ML estimates for materials that may not exist

ML-r2SCAN run on orthorhombic Ag3InZn4Al4F24 (space group Cmc21) finished: electron effective mass = 1.1 electron masses
ML-r2SCAN run on BeSiTeO6 (space group P312), (11-22) surface finished: surface energy = 1.2 J/m²
ML-r2SCAN run on Sr2Te4Pt (space group I4/mmm) finished: phonon-limited resistivity at 300 K = 44 μΩ cm
ML-r2SCAN run on monoclinic yttrium nickel sulfide (Y6Ni2S) (space group P21/c) finished: estimated band gap = 0.0 eV
ML-HSE06 + SOC run on Hg0.4375Mg0.5625Se/InAs0.125P0.875 on InAs(001) (remark: this method failed a lab check) finished: electron barrier from the first layer into the second = 0.1 eV
ML-r2SCAN run on rhombohedral rubidium cadmium phosphide (Rb4CdP2) (space group R-3m), temperature: 300 finished: mean lattice thermal conductivity with one isotope of each element at 300 K by the Boltzmann equation in r2SCAN = 1.0 W/(m K)
ML-r2SCAN run on orthorhombic calcium titanium tin oxide (CaTi2SnO6) (space group Amm2) finished: electron effective mass = 1.5 electron masses
ML-r2SCAN run on orthorhombic intermetallic Au5MgAl2 (space group Cmmm) finished: bulk modulus = 126 GPa